Surrogate-model predictions

{"formula": "bixbyite indium oxide", "case": "Si_In–K_i", "xc": "ML-estimated hybrid DFT (HSE06)", "binding energy (positive if they attract) (Fermi level at the host's own trapped hole's level) [eV]": 0.1}
{"formula": "wurtzite gallium nitride", "case": "As_Ga–Vac_N", "xc": "surrogate hybrid DFT (HSE06)", "binding energy (positive if they attract) (As_Ga(0) + v_N(+1) → As_Ga–v_N(+1)) [eV]": 1.6}
{"formula": "wurtzite AlN", "sg": "P63mc", "case": "Na on Al's site next to Se on N's site", "xc": "ML-predicted hybrid DFT (HSE06)", "binding energy (positive if they attract) (Na_Al(0) + Se_N(+1) → Na_Al–Se_N(+1)) [eV]": 1.9}
{"formula": "rutile germanium dioxide", "case": "Mn_i–Ni_i", "xc": "estimated hybrid DFT (HSE06)", "binding energy (positive if they attract) (Mn_i(+3) + Ni_i(+2) → Mn_i–Ni_i(+5)) [eV]": -1.54}
{"formula": "zinc blende gallium antimonide", "sg": "F-43m, No. 216", "case": "Mo_Ga–O_i", "xc": "surrogate hybrid DFT (HSE06)", "binding energy (positive if they attract) (Mo_Ga(-1) + O_i(0) → Mo_Ga–O_i(-1)) [eV]": 0.21}
{"formula": "alpha-quartz silica", "sg": "P3221, No. 154", "case": "Mg_Si–Cu_i", "xc": "estimated hybrid DFT (HSE06)", "binding energy (positive if they attract) (Mg_Si(0) + Cu_i(+2) → Mg_Si–Cu_i(+2)) [eV]": 1.98}
{"formula": "monoclinic HfO2", "sg": "P21/c", "case": "Zr on Hf's site next to interstitial Na", "xc": "surrogate hybrid DFT (HSE06)", "binding energy (positive if they attract) (Zr_Hf(0) + Na_i(-1) → Zr_Hf–Na_i(-1)) [eV]": 0.39}
{"formula": "3C-silicon carbide", "sg": "F-43m, No. 216", "case": "Pd_Si–Vac_Si", "xc": "ML-hybrid DFT (HSE06)", "binding energy (positive if they attract) (Fermi level at the valence band's top) [eV]": 0.83}